Please note that all values here are machine-learned estimates of the indicated method's results, not actual calculations or measurements. Some random noise has been added.

For the interface segregation energy (lowest-energy interface site minus semiconductor bulk site) for a single C atom replacing Ge at the interface between amorphous Lu0.8Nb0.2O1.7 and Ge(001) (remark: an idealized interface; a learned potential made the glass), the surrogate r2SCAN value is -0.3 eV.
System: the YSe/Si(001) interface with the C_i defect (remark: an idealized interface); functional: surrogate r2SCAN; best-site segregation energy: -2.0 eV.
Method: surrogate r2SCAN; property: dopant segregation energy (best interface site relative to the semiconductor interior, negative if the interface is preferred); structure: a single Na interstitial where Rh2Ge (Co2Si type) meets Si(001) (remark: an idealized interface); value: -2.24 eV.
The surrogate r2SCAN data give the interfacial dopant segregation energy for C at a site normally held by Ge at the junction of YSb and Ge(001) (remark: an idealized interface) as about -0.6 eV.
If surrogate r2SCAN is used for the amorphous Sc0.6La0.4O1.5/Si(001) heterointerface hosting an extra Pt atom between lattice sites (remark: an idealized interface; a learned potential made the glass), the resulting segregation energy per dopant atom is -0.3 eV.
The short answer is that the surrogate r2SCAN dopant segregation energy for Ge on a host lattice site at the TiPt3/Si(001) interface (remark: an idealized interface) is about 0.5 eV.
As for Sc at an interstitial site at the Ge(001) face beneath a layer of amorphous TiZrO4 (remark: an idealized interface; a learned potential made the glass), the segregation energy (dopant energy at the best interface site minus that inside the semiconductor) with surrogate r2SCAN comes out at about -4.45 eV.
Method: surrogate r2SCAN; property: segregation energy per dopant atom; structure: Nb3Pt (relaxed from COD 1538015) on Si(001) with B on the Si sublattice at the interface (remark: an idealized interface); value: about -1.2 eV.
The segregation energy per atom (most stable interface position minus a position inside the semiconductor) that surrogate r2SCAN assigns to the W_i defect at the buried interface of Y3Ge5 (AlB2 type with ordered vacancies)-covered Si(111) (remark: an idealized interface) is about -0.9 eV.
Note that the surrogate r2SCAN segregation energy (negative when the best interface site is more stable than a site inside the semiconductor) for P substituting for Si at the interface of Ti5Si3 on SiGe(001) (remark: an idealized interface) is -2.13 eV.
This section concerns the Pt2Sn3/Si(111) interface with the Sb_Si substitutional defect (remark: an idealized interface), whose segregation energy (negative when the best interface site is more stable than a site inside the semiconductor) in surrogate r2SCAN is -0.79 eV.
Checked the surrogate r2SCAN bulk-to-interface segregation energy for the Ag_i defect at the Si(001) face beneath a layer of TiIr (relaxed from COD 1523519) (remark: an idealized interface) and got -2.7 eV.
Q: What is the surrogate r2SCAN minimum segregation energy (interface minus semiconductor interior, at the most favourable site) for a single N interstitial at an interface site in the Zr5Ge3/Si(110) stack (remark: an idealized interface)? A: -2.0 eV.
We report the surrogate r2SCAN bulk-to-interface transfer energy (dopant energy at the best interface site minus that in the semiconductor) for a substitutional Sn atom at the junction of Mo (bcc) and Ge(001) (remark: an idealized interface) as -0.4 eV.
